Ca₂Si(100)/CdZnTe₂(001) [zincblende (100)] stack by ML-r2SCAN+rVV10 → shortest distance across 2.36 Å
RhSi(100)/La₂Hf₂O₇(110) stack by ML-r2SCAN+rVV10 → shortest distance across 1.72 Å
Fm-3m TiN(100) on I4/mmm BaO2(110) by ML-r2SCAN+rVV10 → shortest distance across 1.87 Å
TiAl₃(001)/Sb(0001) stack by ML-r2SCAN+rVV10 → shortest distance across 2.69 Å